According to ML-r2SCAN meta-GGA, SrMgAl9 (space group #194) has a DOS at the Fermi level of 0.38 per eV per atom.
According to ML-r2SCAN meta-GGA, Mg2Co2Rh (space group #155) has a DOS at the Fermi level of 0.49 per eV per atom.
According to ML-r2SCAN meta-GGA, Hf8Mg5IrPd7Rh35 (space group #123) has a DOS at the Fermi level of 0.8 per eV per atom.
At the ML-r2SCAN meta-GGA level, Ba7MnCu5Ge11 (space group #156) shows a DOS at the Fermi level of 0.32 per eV per atom.
At the ML-r2SCAN meta-GGA level, NaReO2F2 (space group #63) shows a DOS at the Fermi level of 0.21 per eV per atom.
According to ML-r2SCAN meta-GGA, YNi5Al7 (space group #44) has a DOS at the Fermi level of 0.37 per eV per atom.
According to ML-r2SCAN meta-GGA, CrCu8 (space group #139) has a DOS at the Fermi level of 0.32 per eV per atom.
According to ML-r²SCAN+rVV10, MnCuZnN2 (space group #166) has a DOS at the Fermi level of 0.23 per eV per atom.